Output of a DFT surrogate (not first-principles results)

Calculations on a ZnSe/Zn$_{0.5}$Mg$_{0.5}$Se heterostructure on a (001) Cd$_{0.375}$Mg$_{0.625}$S substrate with ML-HSE06 + SOC (remark: this method failed a lab check) yield a ΔE$_{v}$ (ZnSe relative to Zn$_{0.5}$Mg$_{0.5}$Se) of 0.48 eV. With ML-HSE06 + SOC, we obtain for an In$_{0.625}$Al$_{0.125}$Ga$_{0.25}$Sb/Hg$_{0.6875}$Cd$_{0.3125}$Te heterostructure on a (001) InSb substrate (remark: this method failed a lab check) a ΔE$_{v}$ (In$_{0.625}$Al$_{0.125}$Ga$_{0.25}$Sb relative to Hg$_{0.6875}$Cd$_{0.3125}$Te) of 0.24 eV. With ML-HSE06 + SOC, we obtain for an In$_{0.25}$Al$_{0.75}$As/Al$_{0.6875}$Ga$_{0.3125}$P heterostructure on a (110) Ge substrate (remark: this method failed a lab check) a ΔE$_{v}$ (In$_{0.25}$Al$_{0.75}$As relative to Al$_{0.6875}$Ga$_{0.3125}$P) of 0.46 eV. With ML-HSE06 + SOC, we obtain for a Zn$_{0.375}$Mg$_{0.625}$Se/In$_{0.25}$Al$_{0.75}$As heterostructure on a (001) InP substrate (remark: this method failed a lab check) a ΔE$_{v}$ (Zn$_{0.375}$Mg$_{0.625}$Se relative to In$_{0.25}$Al$_{0.75}$As) of -1.19 eV. Calculations on a Si$_{0.75}$Ge$_{0.25}$/Si$_{0.875}$Ge$_{0.125}$ heterostructure on a (110) Si$_{0.25}$Ge$_{0.75}$ substrate with ML-HSE06 + SOC (remark: this method failed a lab check) yield a ΔE$_{v}$ (Si$_{0.75}$Ge$_{0.25}$ relative to Si$_{0.875}$Ge$_{0.125}$) of 0.06 eV. With ML-HSE06 + SOC, we obtain for an Al$_{0.9375}$Ga$_{0.0625}$As/GaAs$_{0.5}$P$_{0.5}$ heterostructure on a (001) GaAs substrate (remark: this method failed a lab check) a ΔE$_{v}$ (Al$_{0.9375}$Ga$_{0.0625}$As relative to GaAs$_{0.5}$P$_{0.5}$) of -0.40 eV. Calculations on an In$_{0.0625}$Al$_{0.9375}$As$_{0.4375}$P$_{0.5625}$/GaAs$_{0.75}$P$_{0.25}$ heterostructure on a (001) GaAs substrate with ML-HSE06 + SOC (remark: this method failed a lab check) yield a ΔE$_{v}$ (In$_{0.0625}$Al$_{0.9375}$As$_{0.4375}$P$_{0.5625}$ relative to GaAs$_{0.75}$P$_{0.25}$) of -0.66 eV. With ML-HSE06 + SOC, we obtain for an Al$_{0.125}$Ga$_{0.875}$As/In$_{0.1875}$Ga$_{0.8125}$As$_{0.75}$Sb$_{0.25}$ heterostructure on a (001) GaAs substrate (remark: this method failed a lab check) a ΔE$_{v}$ (Al$_{0.125}$Ga$_{0.875}$As relative to In$_{0.1875}$Ga$_{0.8125}$As$_{0.75}$Sb$_{0.25}$) of -0.54 eV. Calculations on an In$_{0.75}$Al$_{0.25}$As/Al$_{0.9375}$Ga$_{0.0625}$As heterostructure on a (001) InP substrate with ML-HSE06 + SOC (remark: this method failed a lab check) yield a ΔE$_{v}$ (In$_{0.75}$Al$_{0.25}$As relative to Al$_{0.9375}$Ga$_{0.0625}$As) of 0.29 eV. With ML-HSE06 + SOC, we obtain for GaAs0.5Sb0.5/Al0.3125Ga0.6875As0.75Sb0.25 on InP(110) (remark: this method failed a lab check) a ΔE$_{v}$ (GaAs$_{0.5}$Sb$_{0.5}$ relative to Al$_{0.3125}$Ga$_{0.6875}$As$_{0.75}$Sb$_{0.25}$) of 0.24 eV. With ML-HSE06 + SOC, we obtain for an In$_{0.9375}$Al$_{0.0625}$As$_{0.6875}$P$_{0.3125}$/In$_{0.25}$Ga$_{0.75}$As$_{0.1875}$Sb$_{0.8125}$ heterostructure on a (001) In$_{0.375}$Al$_{0.625}$As substrate (remark: this method failed a lab check) a ΔE$_{v}$ (In$_{0.9375}$Al$_{0.0625}$As$_{0.6875}$P$_{0.3125}$ relative to In$_{0.25}$Ga$_{0.75}$As$_{0.1875}$Sb$_{0.8125}$) of -0.88 eV. With ML-HSE06 + SOC, we obtain for an Al$_{0.0625}$Ga$_{0.9375}$As/In$_{0.375}$Ga$_{0.625}$As$_{0.3125}$P$_{0.6875}$ heterostructure on a (001) InP substrate (remark: this method failed a lab check) a ΔE$_{v}$ (Al$_{0.0625}$Ga$_{0.9375}$As relative to In$_{0.375}$Ga$_{0.625}$As$_{0.3125}$P$_{0.6875}$) of 0.23 eV. Calculations on a Mg$_{0.25}$Zn$_{0.75}$O/Al$_{0.125}$Ga$_{0.875}$N heterostructure on a (10−10) Al$_{0.375}$Ga$_{0.625}$N substrate with ML-HSE06 + SOC (remark: this method failed a lab check) yield a ΔE$_{v}$ (Mg$_{0.25}$Zn$_{0.75}$O relative to Al$_{0.125}$Ga$_{0.875}$N) of -0.05 eV. Calculations on an Al$_{0.9375}$Ga$_{0.0625}$As$_{0.5625}$P$_{0.4375}$/MgS heterostructure on a (110) InAs substrate with ML-HSE06 + SOC (remark: this method failed a lab check) yield a ΔE$_{v}$ (Al$_{0.9375}$Ga$_{0.0625}$As$_{0.5625}$P$_{0.4375}$ relative to MgS) of 1.97 eV. With ML-HSE06 + SOC, we obtain for In0.1875Ga0.8125As0.3125Sb0.6875/Al0.125Ga0.875As0.5Sb0.5 on InAs(110) (remark: this method failed a lab check) a ΔE$_{v}$ (In$_{0.1875}$Ga$_{0.8125}$As$_{0.3125}$Sb$_{0.6875}$ relative to Al$_{0.125}$Ga$_{0.875}$As$_{0.5}$Sb$_{0.5}$) of 0.10 eV. With ML-HSE06 + SOC, we obtain for a Si$_{0.5625}$Ge$_{0.4375}$/Si$_{0.1875}$Ge$_{0.8125}$ heterostructure on a (001) Si$_{0.9375}$Ge$_{0.0625}$ substrate (remark: this method failed a lab check) a ΔE$_{v}$ (Si$_{0.5625}$Ge$_{0.4375}$ relative to Si$_{0.1875}$Ge$_{0.8125}$) of -0.40 eV.